Calculated results with some random noise added

approximate HSE06 predicts that a Zr dopant on a Si site paired with an interstitial K atom in quartz (silicon(IV) oxide) (P3$_2$21) has an E$_b$ (neutral defects, positive = bound) of 1.21 eV.
approximate HSE06 predicts that a Hf dopant on a Ga site paired with a S dopant on an O site in β-gallium sesquioxide has an E$_b$ (($\mathrm{Hf_{Ga}}$–$\mathrm{S_{O}}$) (q = +1) formed from $\mathrm{Hf_{Ga}}$ (q = +1) + $\mathrm{S_{O}}$ (q = 0), positive = bound) of -0.79 eV.